Surrogate-model predictions

compound, symmetry, case, functional, remark, result
SnO, P4/nmm, "Si migration by the interstitial mechanism, tetragonal, charge +2", ML-predicted r2SCAN meta-GGA, -, migration barrier 1.01 eV
α-aluminum oxide, -, C-Li pair (CAl–LiAl), surrogate HSE06 hybrid DFT, -, "E_bind (C_Al^3- + Li_Al^2- + 2 e⁻ -> (C_Al-Li_Al)^7-, positive means attraction) -1.24 eV"
anatase titanium dioxide, "I41/amd, No. 141", H-N pair (H_i–N_i), surrogate HSE06 hybrid DFT, shallow levels aren't counted, charge-state transition level (4+/6+) referenced to the VBM 1.46 eV
β-silicon nitride, "P63/m, No. 176", O-S pair (ON–SN), ML-estimated HSE06 hybrid DFT, -, "E_bind (Fermi level in the middle of the gap, positive means attraction) -0.46 eV"